Estimates, from a fitted model

Columns: ML-estimated heat of formation [eV per atom]; ML-estimated modulus of rigidity [gigapascals]; ML-estimated thermal conductivity [W/(m K)]; ML-estimated volume modulus [GPa]; ML-estimated highest phonon frequency [cm⁻¹]
TaMnB3, -0.59 189 28.9 252 850
SrZnBr4, -1.80 9.8 0.66 22.4 220
Mn5S8, -0.79 33.5 2.70 60 410
Eu2CoMoO6, -2.60 62 2.65 157 690
AsBrS4Sr3, -1.77 20.0 0.94 37.6 390
PtW3, -0.07 125 17.2 343 230
tetragonal SiOsO4 (I4_1/amd, No. 141), -2.00 100 12.8 214 970
NaCuSe2, -0.59 12.5 1.09 30.2 240